Ba2AgScO4 [P4/mmm] was studied in ML-r²SCAN, where its E_bind of the hole polaron equals 176 meV.
Within ML-r2SCAN+U and HSE06, Fr3MnCr3F14 [No. 189] is found to have an abs(d_h) of 0.22 pC/N.
Sr2NiFeN2 [No. 136] was studied in ML-r²SCAN, where its spin polarization at the Fermi level equals 23 %.
Within ML-r²SCAN, Sr3Y6Ga2Ir16Rh3 [No. 164] is found to have a VLT (10 nm film) of 19.1 %.